Approximate values: calculated results with some random noise added.

Within the approximate HSE06 approximation, the E_mig for 3D diffusion for Co migration by the interstitial mechanism in Y2O3 (Ia-3, bixbyite, charge +1, unpaired electrons: 2) takes the value about 0.9 eV.
The approximate r²SCAN functional places the E_mig for 3D diffusion for diffusion of interstitial molybdenum in GaAs (F-43m, zinc-blende, q = 0) (remark: If the spin changes on the way, to 4 unpaired electrons, the barrier in r2SCAN could be as low as 1.26 eV; If the spin changes on the way, to 4 unpaired electrons, the barrier in HSE06 could be as low as 1.27 eV; If the spin changes on the way, to 2 unpaired electrons, the barrier in r2SCAN in the smaller cell could be as low as 1.69 eV) at about 2.0 eV.
Q: What is the approximate r²SCAN E_mig for 3D diffusion for diffusion of interstitial arsenic in InP (F-43m, zinc-blende, q = +1) (remark: The lowest form's or the saddle's largest moves, in the smaller cell and then in HSE06, add up to over 0.8 Å, so HSE06's value is less sure)? A: about 0.65 eV.
Going by approximate r²SCAN, the E_mig for 3D diffusion for diffusion of interstitial zinc in LaAlO3 (R-3c, rhombohedral, q = +2) should be 0.63 eV.
Based on approximate HSE06, the migration energy in the (0 0 1) plane for diffusion of interstitial iron in AlN (P6_3mc, wurtzite, q = +2) (remark: At the highest saddle the closed shell isn't the lowest electronic state; If the spin changes on the way, to 4 unpaired electrons, the barrier in r2SCAN could be as low as 1.30 eV; In HSE06 the form with 4 unpaired electrons is 0.10 eV lower, and its own barrier is 1.11 eV; If the spin changes on the way, to 2 unpaired electrons, the barrier in r2SCAN in the smaller cell could be as low as 1.97 eV) is estimated at 3.4 eV.
The approximate r²SCAN prediction for the E_mig for 3D diffusion of diffusion of interstitial boron in InP (F-43m, zinc-blende, q = +3) (remark: The lowest form's or the saddle's largest moves, in the smaller cell and then in HSE06, add up to over 0.8 Å, so HSE06's value is less sure) is 0.91 eV.
